Approximate values from a learned model for possibly hypothetical materials (not calculations).

ML-r2SCAN with HSE06 band edges predicts that ScGa2 on InGaP2(001) (remark: this method failed a lab check) has an n-SBH of 0.65 eV.
ML-r2SCAN with HSE06 band edges gives the Si(111)–PdSb interface, with Mg segregated at the interface (remark: this method failed a lab check) an n-SBH of 0.59 eV.
ML-r2SCAN with HSE06 band edges gives the SiGe(110)–Ti₄P₃ interface (remark: this method failed a lab check) an n-SBH of 0.60 eV.
ML-r2SCAN with HSE06 band edges gives VCo2Ga on diamond(001) (remark: this method failed a lab check) an n-SBH of 4.03 eV.
ML-r2SCAN with HSE06 band edges gives the F-terminated diamond(110)–YRh interface (remark: this method failed a lab check) an n-SBH of 0.87 eV.
ML-r2SCAN with HSE06 band edges predicts that the Ge(001)–ScIr₂ interface (remark: this method failed a lab check) has an n-SBH of 0.39 eV.
ML-r2SCAN with HSE06 band edges predicts that the AlN(000-1)–Ag₃Sn interface (remark: this method failed a lab check) has an n-SBH of 3.72 eV.
ML-r2SCAN with HSE06 band edges gives the H-terminated diamond(110)–ScH₂ interface (remark: this method failed a lab check) an n-SBH of 4.80 eV.